Output of a DFT surrogate for real and hypothetical materials (not calculations).

With ML-DFT-r2SCAN, we obtain for Y₂PSe(10-14) surface (space group R-3m, No. 166) a surface energy of 0.71 J/m2.
Calculations on amorphous (SnO₂)₀.₈₂₄(Ga₂O₃)₀.₀₇₆(In₂O₃)₀.₀₅₃(La₂O₃)₀.₀₄₇ with ML-r2SCAN+rVV10 (remark: a learned potential made the glass) yield a density of 6.46 g/cm³.
With an ML model of the study of adsorption in HSE06 (starting from r2SCAN+rVV10's structures), we obtain for GaAu₃Sb(001) surface (space group P2₁/m, No. 11) an adsorption energy of S by HSE06 of 0.06 eV.
Calculations on amorphous SiO₂/HfO₂ with a mixed-oxide dipole layer (75% Ag, 25% Ga) with ML-DFT-r2SCAN (remark: a learned potential made the glass; this method failed a lab check; the HfO2 is largely crystalline) yield a threshold shift of -0.795 V.
Calculations on a two-layer P₂Se₃ slab with ML-r2SCAN+rVV10 (remark: this method failed a lab check) yield a work of separation of 0.267 J/m².
With ML-r2SCAN+rVV10, we obtain for InAcN(0001) surface (space group R-3m, No. 166) a surface energy of 0.86 J/m2.
Calculations on amorphous (HfO₂)₀.₈₈₂(ZrO₂)₀.₀₉₂(Ta₂O₅)₀.₀₂₆ with ML-r2SCAN with HSE06's shift (remark: a learned potential made the glass; this method failed a lab check) yield a predicted Tauc gap of 5.20 eV.
Calculations on amorphous SiO₂/HfO₂ with a mixed-oxide dipole layer (75% Th, 25% In) with ML-DFT-r2SCAN (remark: a learned potential made the glass; this method failed a lab check; the HfO2 is largely crystalline) yield a threshold shift of -0.303 V.
With ML-HSE06 + SOC, we obtain for the junction between Hg₀.₃₁₂₅Zn₀.₆₈₇₅S₀.₃₁₂₅Se₀.₆₈₇₅ and Al₀.₁₈₇₅Ga₀.₈₁₂₅As₀.₅P₀.₅ grown on Cd₀.₆₂₅Mg₀.₃₇₅S(110) (remark: this method failed a lab check) a hole barrier from the first layer into the second of -0.58 eV.
With ML-DFT-r2SCAN, we obtain for Ge2MgN3 (space group P2/c) a shear modulus of 84 GPa.
Calculations on ScSb on Ge(111) with ML-DFT-r2SCAN yield an interface energy of 0.40 J/m².
Calculations on amorphous Al₀.₇₉Si₀.₁₅Hf₀.₀₆O₁.₂₆₉N₀.₂₂₄ with ML-r2SCAN+rVV10 (remark: a learned potential made the glass) yield a formation energy of -2.89 eV/atom.
With ML-DD-RSH-CAM, we obtain for Si on Ba's site in Ba7SrSi8O24 (space group C2/c) (remark: further charges may be stable) a transition level above valence band (+1/0) of 5.18 eV.
Calculations on C₁₆H₂₁N₃(010) surface (space group Cc, No. 9) (from the bulk band edges) with ML-DFT-HSE06 yield an ionization energy of 5.29 eV.
Calculations on amorphous (Nb₂O₅)₀.₃₈₉(TiO₂)₀.₆₁₁ with ML-r2SCAN with HSE06's shift (remark: a learned potential made the glass; this method failed a lab check) yield a predicted Tauc gap of 4.08 eV.
Calculations on amorphous (ZrO₂)₀.₆₀₉(Nb₂O₅)₀.₁₉₃(HfO₂)₀.₁₄₉(Bi₂O₃)₀.₀₅ with ML-r2SCAN+rVV10 (remark: a learned potential made the glass) yield a density of 5.94 g/cm³.
Calculations on a cubic Ti₃AlC(100)/cubic SrO(100) stack with ML-r2SCAN+rVV10 with HSE06 band edges (remark: this method failed a lab check) yield an electron barrier of 0.65 eV.
With ML-r2SCAN+rVV10, we obtain for amorphous Si₀.₅₉Mg₀.₄₁O₀.₆₃₆N₀.₆₃₆ (remark: a learned potential made the glass) a Young's modulus of 154 GPa.
Calculations on CdMg₄Te₅(01-12) surface (space group P3m1, No. 156) with ML-r2SCAN+rVV10 yield an ionization energy of 5.87 eV.
With ML-r2SCAN with HSE06 band edges, we obtain for substitutional C on the Li site in Pb₄LiRb₃ (space group Cmcm, No. 63) (remark: further charges may be stable) a transition level above valence band (0/-1) of 0.61 eV.
Calculations on a neutral Mn vacancy in MnAs₂ (space group Pnnm, No. 58) (Mn-rich) with ML-DFT-r2SCAN yield a formation energy of 1.72 eV.
With ML-r2SCAN+rVV10, we obtain for the andalusite-structured Al₂SiO₅(001)–Rh(111) interface (remark: this method failed a lab check) a work of separation of 1.07 J/m².
Calculations on amorphous (P₂O₅)₀.₃₂₅(HfO₂)₀.₄₉(ZrO₂)₀.₁₈₅ with ML-r2SCAN+rVV10 (remark: a learned potential made the glass) yield a formation energy of -3.08 eV/atom.
With ML-r2SCAN+rVV10 with HSE06 band edges, we obtain for a cubic CoSi(110)/orthorhombic ScAlN₂(100) [wurtzite (11-20)] stack (remark: this method failed a lab check) an electron barrier of 1.79 eV.
Calculations on Ga₅Zn₃Ca₄ (space group Pm, No. 6) with ML-DFT-r2SCAN yield a shear modulus of 39.2 GPa.
With ML-DFT-r2SCAN, we obtain for Mn₂NiSr₈N₈ (space group C2/m, No. 12) a bulk modulus of 67 GPa.
Calculations on a N vacancy in AlGa₃N₄ (space group Cm, No. 8) with ML-DD-RSH-CAM (remark: further charges may be stable) yield a transition level above valence band (+1/0) of 3.78 eV.
With ML-r2SCAN with HSE06 band edges, we obtain for the AlGaN₂(000-1)/WGe₂ interface (remark: this method failed a lab check) an electron barrier of 1.53 eV.
With ML-DFT-r2SCAN, we obtain for PdSc₂S (space group Cmcm, No. 63) a bulk modulus of 107 GPa.
With ML-r2SCAN with HSE06 band edges, we obtain for the AlN(0001)/Cu₃Se₂ interface (remark: this method failed a lab check) an electron barrier of 2.15 eV.
With ML-r2SCAN+rVV10, we obtain for amorphous (ZnO)₀.₄₇₉(In₂O₃)₀.₁₉₈(SiO₂)₀.₃₂₃ (remark: a learned potential made the glass) a Young's modulus of 90 GPa.
Calculations on a two-layer Sb₂NiSe₆ slab with ML-r2SCAN+rVV10 (remark: this method failed a lab check) yield a work of separation of 0.314 J/m².